* SrNiZn2 (R-3m): ML-DFT-r2SCAN free-carrier plasma frequency 5.19 eV
* NbCuRhZn (Cmcm): ML-DFT-r2SCAN free-carrier plasma frequency 3.76 eV
* BaMgAg2 (P63/mmc): ML-DFT-r2SCAN free-carrier plasma frequency 4.61 eV
* CaLa5Mg4 (P4/mmm): ML-DFT-r2SCAN free-carrier plasma frequency 2.36 eV
* PdPt4Ag4 (I4/mmm): ML-DFT-r2SCAN free-carrier plasma frequency 5.68 eV
* Ca3Al3Ga2Pd7 (C2/m): ML-DFT-r2SCAN free-carrier plasma frequency 4.24 eV
* Au2Sb3 (R-3c): ML-DFT-r2SCAN free-carrier plasma frequency 4.92 eV
* Y2Pd3Cu2 (C2/m): ML-DFT-r2SCAN free-carrier plasma frequency 4.14 eV
* Ti3Rh2Pt (Cmmm): ML-DFT-r2SCAN free-carrier plasma frequency 4.73 eV
* LaAu3Zn5 (Pnma): ML-DFT-r2SCAN free-carrier plasma frequency 4.13 eV
* Sr4La3Ag (P4/mmm): ML-DFT-r2SCAN free-carrier plasma frequency 2.06 eV
* NiRuZnGa (F-43m): ML-DFT-r2SCAN free-carrier plasma frequency 5.45 eV
* Pd8GaBi2 (C2/m): ML-DFT-r2SCAN free-carrier plasma frequency 4.23 eV
* Ni3Pt (Pnma): ML-DFT-r2SCAN free-carrier plasma frequency 4.89 eV
* Cr3IrO (Cmcm): ML-DFT-r2SCAN free-carrier plasma frequency 2.35 eV
* InMg2CuSi (I4mm): ML-DFT-r2SCAN free-carrier plasma frequency 6.08 eV